Machine-learning estimates, not calculations

With ML-estimated hybrid DFT (HSE06), we obtain for the fluorine–sodium complex (F<sub>O</sub>–Na<sub>i</sub>) in monoclinic HfO<sub>2</sub> a binding energy (positive if they attract) (between neutral defects) of 0.7 eV.

With estimated hybrid DFT (HSE06), we obtain for the carbon–iron complex (C<sub>O</sub>–Fe<sub>Zr</sub>) in ordered Hf<sub>0.5</sub>Zr<sub>0.5</sub>O<sub>2</sub> (Pc) (ordered alloy structure) a binding energy (positive if they attract) (C_O(+5) + Fe_Zr(-1) → C_O–Fe_Zr(+4)) of 3.23 eV.

With estimated hybrid DFT (HSE06), we obtain for Fe on Al's site next to Ti on Al's site in alpha-Al2O3 (R-3c) a binding energy (positive if they attract) (Fe_Al(-1) + Ti_Al(-1) → Fe_Al–Ti_Al(-2)) of -0.17 eV.

With surrogate hybrid DFT (HSE06), we obtain for the ruthenium–lithium complex (Ru<sub>C</sub>–Li<sub>i</sub>) in 3C-SiC a binding energy (positive if they attract) (Ru_C(+2) + Li_i(+1) → Ru_C–Li_i(+3)) of -0.48 eV.

Calculations on the beryllium–nitrogen complex (Be<sub>Ga</sub>–N<sub>i</sub>) in α-GaN with estimated hybrid DFT (HSE06) yield a binding energy (positive if they attract) (Be_Ga(0) + N_i(+2) → Be_Ga–N_i(+2)) of 2.75 eV.

Calculations on As on Si's site next to Te on O's site in α-quartz SiO2 (P3221) with ML-hybrid DFT (HSE06) yield a binding energy (positive if they attract) (As_Si(-1) + Te_O(0) → As_Si–Te_O(-1)) of 1.43 eV.

Calculations on Bi on Si's site next to Pd on Si's site in diamond cubic Si (Fd-3m) with ML-hybrid DFT (HSE06) yield a binding energy (positive if they attract) (between neutral defects) of 0.82 eV.

With estimated hybrid DFT (HSE06), we obtain for the nitrogen–sodium complex (N<sub>i</sub>–Na<sub>i</sub>) in beta-Ga<sub>2</sub>O<sub>3</sub> a binding energy (positive if they attract) (N_i(-1) + Na_i(+1) → N_i–Na_i(0)) of 0.92 eV.